Rough figures, taken from calculations and perturbed at random

{"formula": "cubic Sc2O3", "sg": "Ia-3", "case": "Ge interstitial migration, bixbyite, net charge +4", "xc": "approximate r2SCAN", "ΔE_m for 3D migration [eV]": 2.03}
{"formula": "cubic AlAs", "sg": "F-43m", "case": "Va_Al-mediated Mg_Al diffusion, zinc-blende, net charge -4", "xc": "approximate r2SCAN", "remark": "The guest and the vacancy have formal charges of one sign, so they may repel, and be kept together only by the definition; In r2SCAN a form with the empty site further from the guest, or the host further rearranged, lies up to 0.3 eV below the lowest compact form; The r2SCAN search in 216 sites also met a path whose top is at only about 1.5 eV", "ΔE_m for 3D migration [eV]": 1.94}
{"formula": "TiO2", "sg": "P42/mnm", "case": "Cl migration by the interstitial mechanism, rutile, charge +1", "xc": "approximate r2SCAN", "E_m along [0 0 1] [eV]": 1.13}
{"formula": "BAs", "sg": "F-43m", "case": "Br migration by the interstitial mechanism, zinc-blende, charge -1", "xc": "approximate r2SCAN", "ΔE_m for 3D migration [eV]": 1.18}
{"formula": "cubic CaF2", "sg": "Fm-3m", "case": "In interstitial migration, fluorite-type, triply positive", "xc": "approximate r2SCAN", "remark": "r2SCAN's barrier changed by -0.52 eV from the smaller supercell to the larger, so it may not be converged in the cell's size; In r2SCAN a form with the displaced host atom further from the guest, or the host further rearranged, lies up to 0.4 eV below the lowest compact form; The lowest form's or the saddle's largest moves, in the smaller cell and then in HSE06, add up to over 0.8 Å, so HSE06's value is less sure", "ΔE_m for 3D migration [eV]": 2.31}
{"formula": "monoclinic Al2O3", "sg": "C2/m", "case": "Cr interstitial migration, θ-phase, net charge 0, unpaired electrons: 4", "xc": "approximate r2SCAN", "E_m along [0 1 0] [eV]": 0.16}
{"formula": "CoSi2", "sg": "Fm-3m", "case": "Ru migration by the vacancy mechanism, fluorite-type, on Co's site, paired with a vacancy of Co", "xc": "approximate r2SCAN", "ΔE_m for 3D migration [eV]": 2.42}
{"formula": "cubic NiSi2", "sg": "Fm-3m", "case": "Va_Ni-mediated Re_Ni diffusion, fluorite-type", "xc": "approximate r2SCAN", "remark": "The final single points moved r2SCAN's barrier by +0.30 eV, so it depends on the k-points, or on which electronic state a run finds; In r2SCAN the search met a form with two or more host atoms on other elements' sites, 2.6 eV under the path's top; The r2SCAN search in 96 sites also met a path whose top is at only about 2.8 eV", "ΔE_m for 3D migration [eV]": 4.05}
{"formula": "In2O3", "sg": "Ia-3", "case": "Ti migration by the interstitial mechanism, bixbyite, charge +4", "xc": "approximate r2SCAN", "remark": "In r2SCAN a form with the displaced host atom further from the guest, or the host further rearranged, lies up to 0.2 eV below the lowest compact form", "ΔE_m for 3D migration [eV]": 1.27}
{"formula": "cubic GaP", "sg": "F-43m", "case": "Cr interstitial migration, zinc-blende, singly positive, unpaired electrons: 5", "xc": "approximate r2SCAN", "ΔE_m for 3D migration [eV]": 0.98}
{"formula": "hexagonal BeO", "sg": "P6_3mc", "case": "Zn interstitial migration, wurtzite, net charge 0", "xc": "approximate r2SCAN", "E_mig within the (0 0 1) plane [eV]": 1.31}
{"formula": "hexagonal SiC", "sg": "P6_3mc", "case": "Cu interstitial migration, 4H, singly positive", "xc": "approximate r2SCAN", "ΔE_m for 3D migration [eV]": 1.64}
{"formula": "rhombohedral YOF", "sg": "R-3m", "case": "Na interstitial migration, rhombohedral, singly positive", "xc": "approximate r2SCAN", "E_mig within the (0 0 1) plane [eV]": 2.97}
{"formula": "trigonal GeO2", "sg": "P3_121", "case": "Br interstitial migration, α-quartz, singly negative", "xc": "approximate r2SCAN", "E_m along [0 0 1] [eV]": 0.01}
{"formula": "hexagonal Co", "sg": "P6_3/mmc", "case": "Va_Co-mediated Mn_Co diffusion, hcp", "xc": "approximate r2SCAN", "ΔE_m for 3D migration [eV]": 0.76}
{"formula": "cubic Al5Y3O12", "sg": "Ia-3d", "case": "C interstitial migration, garnet, doubly negative", "xc": "approximate r2SCAN", "ΔE_m for 3D migration [eV]": 1.27}